Estimates for ideal, clean interfaces

Formula  Theory  Remark  Work of separation [J/m²]
L12 NbIr₃ (110) grown on monoclinic BiO₂ (100)  surrogate r2SCAN+rVV10  this method failed a lab check: work of separation  3.33
orthorhombic LaAsTe (001) grown on rhombohedral RbDyO₂ (101̄1)  surrogate r2SCAN+rVV10  -  0.75
Pm-3m ScAl3(100) on P6/mmm YSi2(10-11)  surrogate r2SCAN+rVV10  -  1.76
tetragonal SnF₄ (001) grown on ilmenite-type CaSnO₃ (011̄2)  surrogate r2SCAN+rVV10  -  0.56
cubic Ge (111) grown on orthorhombic CaNb₂O₄ (010)  surrogate r2SCAN+rVV10  -  1.38
orthorhombic Si₂N₂O (110) grown on cubic BaTe (100)  surrogate r2SCAN+rVV10  -  1.69
M′-fergusonite-structured YTaO₄ (1̄11) with a CuPd (110) overlayer  surrogate r2SCAN+rVV10  this method failed a lab check: a work of adhesion's change between two substrates  0.96
Pm-3m Ni3Ge(100) on I41/a CaWO4(001)  surrogate r2SCAN+rVV10  this method failed a lab check: work of separation  1.41
P-6m2 WC(11-20) on R-3m RbTbS2(10-14)  surrogate r2SCAN+rVV10  this method failed a lab check: work of separation  1.48
Pmn21 WTe2(001) on P-31m Ta2N(10-10)  surrogate r2SCAN+rVV10  -  1.35
orthorhombic Ir₃Si₄ (100) grown on tetragonal SnO₂ (101)  surrogate r2SCAN+rVV10  this method failed a lab check: work of separation  3.13
cubic HfB₁₂ (100) grown on cubic PdCu₃ (100)  surrogate r2SCAN+rVV10  -  3.96
Fm-3m Na2Te(110) on R-3m RbHoSe2(10-14)  surrogate r2SCAN+rVV10  -  0.36
Pm-3n W(100) on I23 Bi12SiO20(100)  surrogate r2SCAN+rVV10  this method failed a lab check: work of separation  2.79
orthorhombic CoGe₂ (111) grown on tetragonal Sn (110)  surrogate r2SCAN+rVV10  -  1.6
tetragonal FePt (001) grown on defect chalcopyrite ZnAl₂Se₄ (001)  surrogate r2SCAN+rVV10  this method failed a lab check: work of separation  2.01